# Approximate values from a learned model for materials that may not exist (not first-principles results)

crystal, space group, case, theory, remark, (0/+) defect level above the top of the valence band [eV]
triclinic Ag2Mo2O7, -, F_O center, ML-DFT-HSE06, further charges may be stable, 2.16
tetragonal BeSiSb2, I-42d, Si_Sb center, ML-r2SCAN with HSE06 band edges, further charges may be stable, 0.01
monoclinic Pt2SnS6, C2/m, V_Sn center, ML-DFT-HSE06, further charges may be stable, 0.38
double perovskite Sr2YSbO6, -, Te_Sb center, ML-DFT-HSE06, further charges may be stable, 4.21